Approximate values from a learned model for possibly hypothetical materials (not calculations):

ML-r²SCAN on a learned potential's paths run on ruthenium monoboride (space group Pnma, #62), boron diffusing interstitially, path: the easiest finished: barrier height for migration = 0.9 eV
ML-DD-RSH-CAM run on Cu3Ga3Te4Se2 (space group C2, #5), vacancy on the selenium sublattice (remark: further charges may be stable) finished: (0/−) CTL above the VBM = 1.1 eV
ML-r²SCAN+rVV10 run on MgZn2TeS2 (space group P21, #4) finished: formation energy from the elements = -1.0 eV atom⁻¹
ML-DFT (r2SCAN) run on MgRh2 (space group Fd-3m, #227) finished: formation energy from the elements = -0.3 eV atom⁻¹
ML-DFT (r2SCAN) run on melt-quenched amorphous Si–Ti–O–N (18.4 at.% Si, 16.3 at.% Ti, 56.8 at.% O and 8.5 at.% N) (remark: a learned potential made the glass) finished: ΔE_form = -2.7 eV atom⁻¹
ML-hybrid DFT (HSE06) run on IrSbSe (space group P213, #198), vanadium replacing selenium (remark: further charges may be stable) finished: (+/0) CTL above the VBM = 0.3 eV
ML-DFT (r2SCAN) run on Fe3Ir (space group Pm-3n), Fe and Ir on each other's sites, charge: 0 finished: site-exchange energy for two neighboring atoms = 0.4 eV
ML-DFT (r2SCAN) run on BaB5O7F3 (space group Cmc21, #36), evaluated at temperature T = 300 K finished: lattice thermal conductivity κl in the absence of isotopic disorder = 1.7 W/(m·K)
ML-DFT (r2SCAN) run on FePdPtAg (space group P4mm, #99), neutral vacancy on the silver sublattice, Ag-rich chemical potentials finished: defect formation enthalpy ΔHf = 1.0 eV
ML-hybrid DFT (HSE06) run on PtP2 (space group Pa-3), (110) surface, from the bulk band edges finished: E_vac − E_VBM = 5.6 eV
ML-DFT (r2SCAN) run on ZrO2/Rh3Mg interface, with 2 O/nm² at the interface (remark: a learned potential made the glass; this method failed a lab check) finished: effective work function of the metal on the dielectric = 4.5 eV
ML-DFT (PBEsol) run on Ag6Ge4Bi3Pd18Pt2 (space group P4mm, #99) finished: shear modulus = 41 GPa
ML-HSE06 with spin–orbit coupling run on junction between CdSSe (Se content 50%) and InGaAs (In content 12.5%) on a (001) InP substrate (remark: this method failed a lab check) finished: CBM of the second layer relative to the first layer = 0.1 eV
an ML model of a dielectric-dependent hybrid with spin–orbit coupling run on junction between LaLuO3 and SrSn0.5Ti0.5O3 on a (001) Ba0.5Pb0.5Hf0.75Ti0.25O3 substrate (remark: this method failed a lab check) finished: CBM of the second layer relative to the first layer = -2.3 eV
ML-DFT (r2SCAN) run on Zr5Ru4Pd (space group P4/mmm, #123) finished: ωp = 3.9 eV
ML-r²SCAN+rVV10 with HSE06 band edges run on Ge (100) with a KN3 (001) overlayer finished: VBM of the film relative to the substrate = -2.9 eV
ML-DFT (r2SCAN) run on melt-quenched amorphous GeSbTeSe (atomic ratio Ge:Sb:Te:Se = 37:9:21:33) (remark: a learned potential made the glass) finished: static dielectric constant ε0 = 25
ML-DFT (r2SCAN) run on LaRh2Si (space group P63/mmc), (10-12) surface finished: electron work function = 3.5 eV
ML-DFT (r2SCAN) run on melt-quenched amorphous Si–Ta–O (26.5 at.% Si, 5.8 at.% Ta and 67.6 at.% O) (remark: a learned potential made the glass) finished: ΔE_form = -2.9 eV atom⁻¹
ML-HSE06 with spin–orbit coupling run on Si0.09375Ge0.90625/Si0.5Ge0.5 on GaAs(110) (remark: this method failed a lab check) finished: CBM of the second layer relative to the first layer = -0.1 eV
ML-DFT (r2SCAN) run on Mo4C (space group P4/mmm, #123) finished: estimated energy band gap = 0.0 eV
ML-hybrid DFT (HSE06) run on melt-quenched amorphous AsSbTeS (atomic ratio As:Sb:Te:S = 60:5:9:26) (remark: a learned potential made the glass) finished: estimated Eg excluding tail states = 1.8 eV
ML-r²SCAN+rVV10 with HSE06 band edges run on GaSb (110) with a SrMoO4 (001) overlayer finished: VBM of the film relative to the substrate = -4.3 eV
ML-DFT (r2SCAN) run on Ag3NpF8 (space group I4/mmm, #139), (112) surface plane finished: electron work function = 6.6 eV